Estimates for ideal, clean interfaces

compound; functional; remark; result
Pm-3m NbO(100) on Pnma IrSi(101); surrogate r2SCAN+rVV10; -; interface separation energy 3.73 J/m^2
tetragonal Ti4O5(101) covered by cubic VN(100); surrogate r2SCAN+rVV10; -; interface separation energy 2.91 J/m^2
α-Ta(110) covered by tetragonal Nb5Se4(110); surrogate r2SCAN+rVV10; -; interface separation energy 2.86 J/m^2
tetragonal TaP(101) covered by cubic SrMg(100); surrogate r2SCAN+rVV10; -; interface separation energy 2.46 J/m^2
tetragonal FePt(001) covered by tetragonal NbAs(001); surrogate r2SCAN+rVV10; -; interface separation energy 4.45 J/m^2
orthorhombic YGe(010) covered by hexagonal Sm(0001); surrogate r2SCAN+rVV10; -; interface separation energy 2.25 J/m^2
VSi-terminated V3Si(001) with a Pd(111) overlayer; surrogate r2SCAN+rVV10; this method has passed no lab check, and failed one on pairs that react; work of interfacial separation per unit area 4.95 J/m^2
orthorhombic MoO3(100) covered by CsCl-type NdCd(100); surrogate r2SCAN+rVV10; this method failed a lab check: work of separation; interface separation energy 3.96 J/m^2
Fm-3m Ir(111) on F-43m BAs(110); surrogate r2SCAN+rVV10; this method failed a lab check: work of separation; interface separation energy 3.34 J/m^2
orthorhombic Si2N2O(010) covered by rhombohedral B(10-11); surrogate r2SCAN+rVV10; -; interface separation energy 3.89 J/m^2
trigonal Rb2PtC2(11-20) covered by cubic TbHg(111); surrogate r2SCAN+rVV10; this method failed a lab check: work of separation; interface separation energy 1.4 J/m^2
chalcopyrite CaGeN2(001) covered by α-Pt2Si(100); surrogate r2SCAN+rVV10; this method failed a lab check: work of separation; interface separation energy 2.35 J/m^2